Surrogate-model predictions

Ag on Si's site next to Al on Si's site in HfSiO4 [I41/amd] was studied in ML-estimated HSE06 hybrid DFT, where its binding energy E<sub>b</sub> for neutral defects (positive means attraction) equals 0.66 eV.
A defect pair of Cl in an interstitial position and N-site C in wurtzite aluminum nitride [P6<sub>3</sub>mc] was studied in ML-estimated HSE06 hybrid DFT, where its binding energy E<sub>b</sub> for C<sub>N</sub><sup>3+</sup> + Cl<sub>i</sub><sup>+</sup> ⇌ (C<sub>N</sub>-Cl<sub>i</sub>)<sup>4+</sup> (positive means attraction) equals 1.13 eV.
Within ML-predicted HSE06 hybrid DFT, Cl on O's site next to Y on Ti's site in anatase TiO2 [I41/amd] is found to have a binding energy E<sub>b</sub> for Cl<sub>O</sub><sup>3+</sup> + Y<sub>Ti</sub><sup>-</sup> ⇌ (Cl<sub>O</sub>-Y<sub>Ti</sub>)<sup>2+</sup> (positive means attraction) of 0.33 eV.
Within ML-predicted HSE06 hybrid DFT, Fe on Si's site next to Te on Si's site in diamond cubic Si [Fd-3m] is found to have a binding energy E<sub>b</sub> for neutral defects (positive means attraction) of 0.84 eV.
A defect pair of C-site S and Si-site Fe in 4H-silicon carbide was studied in ML-predicted HSE06 hybrid DFT, where its binding energy E<sub>b</sub> for Fe<sub>Si</sub><sup>0</sup> + S<sub>C</sub><sup>2+</sup> ⇌ (Fe<sub>Si</sub>-S<sub>C</sub>)<sup>2+</sup> (positive means attraction) equals 0.74 eV.
Within ML-HSE06 hybrid DFT, Al on Ge's site next to Mo on Ge's site in rutile GeO2 [P42/mnm] is found to have a binding energy E<sub>b</sub> for Al<sub>Ge</sub><sup>-</sup> + Mo<sub>Ge</sub><sup>2+</sup> ⇌ (Al<sub>Ge</sub>-Mo<sub>Ge</sub>)<sup>+</sup> (positive means attraction) of 0.95 eV.
A defect pair of O-site Si and In-site Ge in c-indium oxide was studied in ML-HSE06 hybrid DFT, where its binding energy E<sub>b</sub> for Ge<sub>In</sub><sup>+</sup> + Si<sub>O</sub><sup>2+</sup> ⇌ (Ge<sub>In</sub>-Si<sub>O</sub>)<sup>3+</sup> (positive means attraction) equals 0.84 eV.
A defect pair of Zn-site Be and Zn-site Ag in cubic zinc telluride was studied in ML-predicted HSE06 hybrid DFT, where its binding energy E<sub>b</sub> for neutral defects (positive means attraction) equals 0.13 eV.